formula; symmetry; case; functional; remark; result
LuSc₃O₆; #24; N substituting for O (N_O); ML-r2SCAN with HSE06 band edges; further charges may be stable; transition level above valence band (0/-1) 2.15 eV
a-Al-B-Mg-O (cation ratio Al:B:Mg = 70:26:4); -; -; ML-r2SCAN+rVV10; a learned potential made the glass; formation energy -3.03 eV/atom
Ac₂PI₃; #60; -; ML-r²SCAN; -; electronic permittivity by r2SCAN 5.51
Sc₁₅Os₅C₁₉; #8; -; ML-r²SCAN; -; formation energy -0.56 eV/atom
R3m MoS2(0001) on I-4 Cu2ZnSnS4(001); -; -; ML-r2SCAN+rVV10; this method failed a lab check; work of separation 0.51 J/m²
Ge(111) with a Zr₂Ga overlayer; -; -; ML-r2SCAN with HSE06 band edges; this method failed a lab check; electron barrier 0.49 eV
C₁₀H₁₁BrO₃; #15; -; ML-HSE06; -; electronic permittivity 2.76
ScSe₂; #12; N substituting for Se (N_Se); ML-DD-RSH-CAM; further charges may be stable; transition level above valence band (0/-1) 0.38 eV